ML estimates for real and hypothetical materials:

Al1 Bi1 Te1 (space group C2/c) was studied in ML-r2SCAN+rVV10, where its electron effective mass m* equals 0.30 m₀.
Within ML-r2SCAN, Na2Cr2USe6 (space group C2/m) is found to have an electron effective mass m* of 1.47 m₀.